ML estimates for materials that may not exist

Q: What does ML-r2SCAN give for Cu3 In2 Pd3 (Pmmm, no. 47)?
A: The modulus of elasticity is 136 GPa.

Task: estimate the ML-r2SCAN result for Pd2BeAlAs (P3m1).
Answer: modulus of elasticity 117 GPa

Q: What does ML-r2SCAN give for F7 K1 Zn4 (Imm2, no. 44)?
A: The modulus of elasticity is 59 GPa.

Task: estimate the ML-LDA result for Al1 Sb1.
Answer: modulus of elasticity 79 GPa